In place of calculations or measurements, all entries below give a machine-learned model's estimate of what the named method would yield. Some random noise has been added.

If ML-estimated HSE06 is used for a defect pair in CdTe with a single Fe interstitial next to Au occupying one Cd site, the resulting complex binding energy (sum of the two neutral formation energies minus that of the neutral pair) is 1.8 eV.
For the nearest-neighbour pair of a single Ru interstitial and the Sc interstitial in rutile SnO2, we find the ML-estimated HSE06 neutral-state binding energy to be about -0.71 eV.
The value we adopt for the ML-estimated HSE06 defect-defect binding energy of α-Al2O3 with a single Cd atom replacing Al sitting right next to interstitial Nb (remark: all defects neutral) is about 6.80 eV.
We report the ML-estimated HSE06 defect-pair binding energy (all species neutral, positive for attraction) for monolayer MoS2 containing a single Pt adatom and Pd on the Mo sublattice as nearest neighbours as about 2.93 eV.
ML-estimated HSE06 predicts the complex binding energy (sum of the two neutral formation energies minus that of the neutral pair) for the Na_In substitutional defect and one N atom in an interstitial position side by side in InGaZnO4 to be 2.4 eV.
Q: What is the ML-estimated HSE06 association energy (energy released on pairing, with all species neutral) for one Al atom in an interstitial position directly beside the Te-on-C substitution in C (Fd-3m)? A: 0.2 eV.
Going by ML-estimated HSE06, the binding energy for the nearest-neighbour configuration of the Ag_i defect and the Se_C substitutional defect in diamond (remark: all defects neutral) should be 1.14 eV.
Next is a single Cr atom replacing W directly beside a single F atom replacing S in monolayer WS2, where ML-estimated HSE06 puts the defect binding energy (pair and separate parts all uncharged, positive means bound) at about 1.23 eV.
The entry for one H atom in an interstitial position directly beside one S atom in place of a host N atom in GaN (remark: all defects neutral) records the ML-estimated HSE06 defect-defect binding energy as 0.8 eV.
ML-estimated HSE06 puts the defect binding energy (pair and separate parts all uncharged, positive means bound) for the nearest-neighbour configuration of substitutional S on the N site and P occupying one Si site in β-Si3N4 at 2.0 eV.
Result for the nearest-neighbour pair of an extra Al atom between lattice sites and a single Li atom replacing Ca in CaF2 (Fm-3m), ML-estimated HSE06 level, binding energy (energy released when two neutral defects form a neutral pair): 8.9 eV.
